Learned estimates of DFT results (not simulated directly)

Compound; Symmetry; System; Theory; Remark; Result
amorphous germanium sodium oxide (Na/(Ge+Na) = 0.43); -; -; ML-r²SCAN with HSE06's shift; "a learned potential made the glass; this method failed a lab check"; predicted Tauc gap energy ET 4.03 eV
nickel disilicide/β-Ga2O3(-201) metal-semiconductor junction; -; -; ML-r²SCAN with HSE06 band edges; this method failed a lab check; n-type Schottky barrier -0.06 eV
V2Al3; P4132, no. 213; -; ML-r2SCAN meta-GGA; -; average linear thermal expansion coefficient at 300 K 10.3 ppm/°C
indium(101)–1L zirconium disulfide interface; -; -; ML-r²SCAN+rVV10 with HSE06 band edges; this method failed a lab check; n-type Schottky barrier 0.28 eV
amorphous Ta59Al29Y12 oxide; -; -; ML-r2SCAN meta-GGA; a learned potential made the glass; static relative permittivity 15.0
sodium bromide (110) (Fm-3m)/antimony selenide (100) (Pnma) heterointerface; -; -; ML-r²SCAN+rVV10 with HSE06 band edges; -; ΔEv (NaBr relative to Sb2Se3) -1.47 eV
Sb6GeS4; Cmcm, no. 63; -; ML-r²SCAN+rVV10; -; G-modulus 14.0 GPa
SrNi2Al5; Immm, no. 71; -; ML-r2SCAN meta-GGA; -; unscreened plasma frequency 4.84 eV
BL ThNBr; -; -; ML-r²SCAN+rVV10; this method failed a lab check; W_sep 0.368 J/m²
Y5ZnFe15Ge3Pt4; P-4m2, no. 115; -; ML-r2SCAN meta-GGA; -; G-modulus 51 GPa
SnGe2I6; Fdd2, no. 43; Te_I; an ML model of the study of a defect (r²SCAN+rVV10, against HSE06's band edges, with one trapped carrier's self-interaction removed); further charges may be stable; defect formation energy for a midgap Fermi level, minimized over the allowed atomic chemical potentials -0.03 eV
BaGe6/diamond(110) metal-semiconductor junction; -; -; ML-r²SCAN with HSE06 band edges; this method failed a lab check; n-type Schottky barrier 4.20 eV
In2O3; Ia-3; (111) surface; ML-r2SCAN meta-GGA; -; ionisation energy 6.46 eV
LaAu2InSn; P4/nmm; -; ML-r2SCAN meta-GGA; -; bulk elastic modulus 88 GPa
Hg4BeS5; Cmc21, no. 36; (110) facet; ML-r²SCAN+rVV10; -; ionisation energy 5.89 eV
Sc6CuCo3; P21/m; -; ML-r2SCAN meta-GGA; -; unscreened plasma frequency 1.59 eV
Lu3Si5/Ga2AsP(001) metal-semiconductor junction; -; -; ML-r2SCAN meta-GGA; -; interfacial energy γ 0.04 J/m²
La2Zn3Ni8Sb3; P-3, no. 147; -; ML-r2SCAN meta-GGA; -; unscreened plasma frequency 2.88 eV
Sr2IrTaO6; I4/m, no. 87; neutral V_Ta, Ta-rich chemical potentials; ML-r²SCAN+rVV10; -; formation enthalpy 8.71 eV
Mg3MnFe20Se32; P21, no. 4; temp. 300 K; ML-r²SCAN+U; -; isotope-pure lattice thermal conductivity (LTC) 2.37 W/m·K
β-AlInxGa1−xO3 (x = 0.25)/β-Al1.25In0.25Ga0.5O3 heterojunction (substrate: β-Al0.25In0.25Sc1.5O3(010)); -; -; an ML model of a dielectric-dependent hybrid+SOC; this method failed a lab check; ΔEc (β-Al1.25In0.25Ga0.5O3 relative to β-AlIn0.25Ga0.75O3) 0.13 eV
Zr3Os4Zn; Pmm2, no. 25; -; ML-r2SCAN meta-GGA; -; G-modulus 85 GPa
GaB3S6; C2, no. 5; -; ML-GW (G0W0@r²SCAN); -; predicted band-gap energy 3.44 eV
Tm12Fe3In2; I4/mmm, no. 139; -; ML-r2SCAN meta-GGA; 4f levels left out; predicted band-gap energy 0.00 eV